compound; symmetry; method; N(EF) [per eV per atom]
monoclinic Ir3Rh3W2; No. 6; ML-DFT-r2SCAN; 0.630
tetragonal AuTaZrHf; No. 99; ML-DFT-r2SCAN; 0.89
orthorhombic Ga16Pd3; No. 68; ML-DFT-r2SCAN; 0.268
hexagonal GaRuTi4C2; No. 187; ML-DFT-r2SCAN; 0.425
cubic RhMoTaTi; No. 216; ML-DFT-r2SCAN; 0.294
monoclinic UAl8Fe4Cu2BPd4; No. 12; ML-DFT-r2SCAN; 0.414
Ag4Rh3Pd; I4/mmm; ML-DFT-r2SCAN; 0.78
monoclinic Ga3ZnMg; No. 11; ML-DFT-r2SCAN; 0.306